Estimated by a model fitted to DFT

Within estimated r2SCAN+rVV10, a film of cubic ZrRu(110) on cubic Si(110) (remark: this method failed a lab check: work of separation) is found to have a work of interfacial separation of 3.85 J/m2.
Rh(001) on LaInO3(100) (orthorhombic perovskite structure) was studied in estimated r2SCAN+rVV10 (remark: this method failed a lab check: a work of adhesion's change between two substrates), where its work of separation (WoS) equals 2.12 J/m2.
Within estimated r2SCAN+rVV10, Cu(001) in contact with CoSi(001) (remark: this method has passed no lab check, and failed one on pairs that react) is found to have a work of separation (WoS) of 3.18 J/m2.
a film of tetragonal BaCu<sub>2</sub>O<sub>2</sub>(001) on orthorhombic Sr<sub>2</sub>Ta<sub>2</sub>O<sub>7</sub>(010) was studied in estimated r2SCAN+rVV10, where its work of interfacial separation equals 0.9 J/m2.
a film of cubic LaPd<sub>3</sub>(111) on hexagonal Zn(0001) was studied in estimated r2SCAN+rVV10, where its work of interfacial separation equals 2.09 J/m2.
Ti(0001) in contact with diamond-structured C(111) was studied in estimated r2SCAN+rVV10 (remark: this method failed its lab check), where its work of separation (WoS) equals 3.52 J/m2.
Fd-3m ScNi2(111) on Pnma BiF3(100) was studied in estimated r2SCAN+rVV10 (remark: this method failed a lab check: work of separation), where its work of interfacial separation equals 3.41 J/m2.
orthorhombic scandium aluminate (001)/rhombohedral RbLaS2(0001) was studied in estimated r2SCAN+rVV10, where its work of interfacial separation equals 0.23 J/m2.
a film of B2 LiTl(100) on cubic SrS(100) was studied in estimated r2SCAN+rVV10 (remark: this method failed a lab check: work of separation), where its work of interfacial separation equals 0.61 J/m2.
a film of cubic ScAs(100) on tetragonal LaOF(001) was studied in estimated r2SCAN+rVV10 (remark: this method failed a lab check: work of separation), where its work of interfacial separation equals 1.7 J/m2.
Within estimated r2SCAN+rVV10, Fe(110) in contact with Al-terminated Ti<sub>3</sub>AlC<sub>2</sub>(0001) (remark: this method has passed no lab check, and failed one on pairs that react) is found to have a work of separation (WoS) of 3.8 J/m2.
a film of tetragonal Mo<sub>3</sub>B<sub>2</sub>(110) on hexagonal MgB<sub>2</sub>(10-11) was studied in estimated r2SCAN+rVV10, where its work of interfacial separation equals 5.15 J/m2.
Within estimated r2SCAN+rVV10, a film of cubic LaPb<sub>3</sub>(100) on D8m W<sub>5</sub>Si<sub>3</sub>(100) is found to have a work of interfacial separation of 2.13 J/m2.
a film of cubic NiMnSb(110) on rhombohedral Ba<sub>2</sub>NF(10-14) was studied in estimated r2SCAN+rVV10 (remark: this method failed a lab check: work of separation), where its work of interfacial separation equals 1.32 J/m2.
Within estimated r2SCAN+rVV10, a film of orthorhombic RuSb<sub>2</sub>(010) on rhombohedral MgAl<sub>2</sub>Se<sub>4</sub>(0001) is found to have a work of interfacial separation of 0.28 J/m2.
a film of cubic HoTe(100) on hexagonal YB<sub>2</sub>(10-11) was studied in estimated r2SCAN+rVV10, where its work of interfacial separation equals 1.45 J/m2.
Within estimated r2SCAN+rVV10, Be(0001) on HfGeO4(001) (scheelite structure) (remark: this method failed a lab check: a work of adhesion's change between two substrates) is found to have a work of separation (WoS) of 1.28 J/m2.
a film of hexagonal Hf<sub>5</sub>Ge<sub>3</sub>(10-10) on cubic InSb(110) was studied in estimated r2SCAN+rVV10 (remark: this method failed a lab check: work of separation), where its work of interfacial separation equals 1.99 J/m2.
Within estimated r2SCAN+rVV10, a film of hexagonal Ti(10-11) on orthorhombic ZrSi(001) is found to have a work of interfacial separation of 3.74 J/m2.
P4/nmm PrOI(001) on R-3m RbTmO2(0001) was studied in estimated r2SCAN+rVV10, where its work of interfacial separation equals 0.15 J/m2.
Within estimated r2SCAN+rVV10, a film of tetragonal Ni<sub>2</sub>B(110) on monoclinic CuNbO<sub>3</sub>(110) (remark: this method failed a lab check: work of separation) is found to have a work of interfacial separation of 1.66 J/m2.
Within estimated r2SCAN+rVV10, a film of tetragonal Cr<sub>5</sub>B<sub>3</sub>(101) on orthorhombic SrBi<sub>2</sub>Ta<sub>2</sub>O<sub>9</sub>(100) (remark: this method failed a lab check: work of separation) is found to have a work of interfacial separation of 3.4 J/m2.
Within estimated r2SCAN+rVV10, I41/amd Sn(110) on Cmcm ScSi(001) is found to have a work of interfacial separation of 1.5 J/m2.
a film of trigonal GeO<sub>2</sub>(10-10) on t-ZrO<sub>2</sub>(001) was studied in estimated r2SCAN+rVV10, where its work of interfacial separation equals 2.13 J/m2.
Within estimated r2SCAN+rVV10, a film of tetragonal Hf<sub>2</sub>Si(001) on cubic AgBr(100) (remark: this method failed a lab check: work of separation) is found to have a work of interfacial separation of 2.35 J/m2.
Within estimated r2SCAN+rVV10, a film of NaCl-type KH(100) on trigonal CaCd<sub>2</sub>Sb<sub>2</sub>(0001) is found to have a work of interfacial separation of 0.74 J/m2.
Within estimated r2SCAN+rVV10, a film of rhombohedral Ti<sub>5</sub>Al<sub>2</sub>C<sub>3</sub>(0001) on orthorhombic AlGaN<sub>2</sub>(010) [wurtzite (10-10)] (remark: this method failed a lab check: work of separation) is found to have a work of interfacial separation of 4.03 J/m2.
Fd-3m LaRu2(111) on P6/mmm ZrB2(0001) was studied in estimated r2SCAN+rVV10, where its work of interfacial separation equals 4.76 J/m2.
Within estimated r2SCAN+rVV10, a film of tetragonal MnO<sub>2</sub>(110) on tetragonal Cu<sub>2</sub>ZnGeSe<sub>4</sub>(101) is found to have a work of interfacial separation of 1.19 J/m2.
a film of cubic Ir(111) on trigonal La<sub>2</sub>O<sub>2</sub>S(0001) was studied in estimated r2SCAN+rVV10 (remark: this method failed a lab check: work of separation), where its work of interfacial separation equals 1.4 J/m2.
Within estimated r2SCAN+rVV10, a film of cubic PrB<sub>6</sub>(111) on tetragonal TaO<sub>2</sub>(101) is found to have a work of interfacial separation of 1.91 J/m2.
Within estimated r2SCAN+rVV10, a film of hexagonal MoN(10-10) on orthorhombic PtGe<sub>2</sub>(010) is found to have a work of interfacial separation of 2.61 J/m2.